# Values estimated by a neural network for possibly hypothetical materials

Tb at the Cd position (Tb_Cd) in orthorhombic ordered Mg0.5Cd0.5Te (Pmc21) (in the growth that favours it most) was studied in ML-r2SCAN+rVV10 with HSE06 band edges (remark: further charges may be stable), where its E_form (E_F at midgap) equals 0.97 eV.
Within ML-HSE06 + spin-orbit coupling, InAs/In0.625Ga0.375As0.625Sb0.375 on GaSb(001) (remark: this method failed a lab check) is found to have a barrier height for electrons going from the first layer to the second layer of 0.23 eV.
Within ML-r2SCAN and HSE06, rhombohedral Zr2Sc2Cd3O10 (R3) is found to have an optical dielectric constant of 4.29.
Within an ML model of a dielectric-dependent hybrid + spin-orbit coupling, the β-In0.25Al0.75GaO3/β-Ga1.5In0.5O3 interface, strained to β-AlIn0.25Ga0.75O3 (−201) (remark: this method failed a lab check) is found to have a barrier height for electrons going from the first layer to the second layer of -0.69 eV.
Cs2PtCl6(100) on an InP(111)B substrate was studied in ML-r2SCAN+rVV10 (remark: this method failed a lab check), where its work of separation equals 0.22 J/m².
Within ML-r2SCAN+rVV10, a neutral O vacancy in In3O4 (R-3m) (O-rich) is found to have a ΔE_f of 3.25 eV.
The (01-1) surface of La6Bi5P2O16 (P-1) was studied in ML-r²SCAN, where its ionization potential (IP) equals 3.84 eV.
Within ML-r2SCAN+rVV10, bilayer CoMnSe4 (remark: this method failed a lab check) is found to have a work of separation of 0.444 J/m².
DyYSb2 (R-3m) was studied in ML-r²SCAN, where its ρ(300 K) equals 23.0 uOhm cm.
Within ML-r2SCAN with HSE06 band edges, the Fe self-interstitial (Fe_i) in orthorhombic MnFeAl3Si (Amm2) (in the growth that favours it most) (remark: further charges may be stable) is found to have an E_form (E_F at midgap) of 2.33 eV.
tetragonal RbNaNdNbO5(101) surface (P4/nmm) (from the bulk band edges) was studied in ML-HSE (remark: 4f levels left out), where its ionization potential (IP) equals 5.00 eV.
tetragonal Zn4Cd4Si3Ag6Se17(001) surface (P4/mmm) was studied in ML-r²SCAN, where its ionization potential (IP) equals 5.25 eV.
Within ML-r2SCAN+rVV10, amorphous Si51Ca27La22 oxide (remark: a learned potential made the glass) is found to have a Young's modulus of 74 GPa.
Within ML-r2SCAN+rVV10, tetragonal K9Rb2TlS2Cl8 (I41/amd) is found to have an effective mass of electrons of 0.82 m_0.
Within ML-r²SCAN, Sr4MnAs4 (P42/nmc) is found to have a ΔH_f of -1.16 eV/atom.
Within ML-r²SCAN, rhombohedral K4CoIr3S8(01-18) surface (R-3m) (from the bulk band edges) is found to have an ionization potential (IP) of 4.00 eV.